Estimated by a model fitted to DFT

## HfZrO4 (Pc), nearest-neighbour pair of interstitial Be and Cu on the Zr sublattice, an ordered alloy
estimated HSE06 results
binding energy for all-neutral constituents: 7.82 eV

## cubic GaAs, C on the As sublattice as a nearest neighbour of Co at an interstitial site
ML-estimated HSE06 results
binding energy (positive if they attract) (Fermi level at the valence band's top): 0.47 eV

## monoclinic HfO2, Mg on Hf's site next to interstitial Na
ML-HSE06 results
binding energy, neutral complex from neutral partners: 4.78 eV

## cubic diamond (C), nickel interstitial beside zirconium substituting for carbon
estimated HSE06 results
pair binding energy (Zr_C(0) + Ni_i(-1) → Zr_C–Ni_i(-1)): 1.34 eV

## zircon (ZrSiO4), nearest-neighbour configuration of In occupying one Si site and Al at a site normally held by Zr
ML-HSE06 results
binding energy (positive if they attract) (Fermi level at mid-gap): 0.03 eV

## β-Ga2O3 (C2/m), C_O-V_Ga pair
ML-HSE06 results
binding energy (positive if they attract) (C_O(+2) + v_Ga(-3) → C_O–v_Ga(-1)): 3.88 eV

## alpha-Al2O3 (R-3c), La on Al's site next to Lu on Al's site
ML-HSE06 results
complex binding energy, La_Al(0) + Lu_Al(0) → La_Al–Lu_Al(0): 0.17 eV

## wurtzite GaN, nearest-neighbour pair of one C atom in place of a host Ga atom and the Te_N substitutional defect
ML-predicted HSE06 results
binding energy (Fermi level at the valence band's top): 0.72 eV

## β-Si3N4, Ag at a site normally held by Si and B on the Si sublattice side by side
surrogate HSE06 results
fixed-charge binding energy for Ag_Si(-1) + B_Si(-1) → Ag_Si–B_Si(-2): 0.19 eV

## 4H-SiC, Pd_Si-V_Si complex
ML-predicted HSE06 results
fixed-charge binding energy (q = +1): 0.87 eV

## molybdenite (MoS2) (P63/mmc), nearest-neighbour pair of interstitial Cl and H at an interstitial site
surrogate HSE06 results
energy lowering upon pairing, Cl_i(+1) + H_i(+1) → Cl_i–H_i(+2): 0 eV

## monoclinic ZrO2, Ga_O-Hf_Zr pair
surrogate HSE06 results
binding energy (attraction positive) for Ga_O(-2) + Hf_Zr(0) → Ga_O–Hf_Zr(-2): 0.08 eV

## crystalline InGaZnO4, with Ga and Zn ordered in rows, nearest-neighbor pair of a Na interstitial and Sn at a Zn site
ML-predicted HSE06 results
association energy for Sn_Zn(+1) + Na_i(+1) → Sn_Zn–Na_i(+2): -0.42 eV

## bixbyite In<sub>2</sub>O<sub>3</sub>, vanadium at an interstitial site complexed with lithium at an interstitial site
ML-HSE06 results
pairing energy ((Li<sub>i</sub>-vanadium<sub>i</sub>)<sup>•••</sup> formed from Li<sub>i</sub><sup>•</sup> + vanadium<sub>i</sub><sup>••</sup>, energy released on pairing): -0.53 eV

## hexagonal La2O3, La_i interstitial paired with an extra, interstitial O atom
ML-predicted HSE06 results
defect-pair binding energy for La_i(-1) + O_i(-2) → La_i–O_i(-3): 0.34 eV

## wurtzite ZnO, Sb_Zn-Co_i pair
surrogate HSE06 results
energy gain upon Sb_Zn(+3) + Co_i(+1) → Sb_Zn–Co_i(+4): -1.64 eV